Surrogate-model predictions for real and hypothetical materials (not first-principles results):

a-Ge33Si25Se28S14 was studied in an ML model of a learned potential, where its density equals 3.61 g/cm³.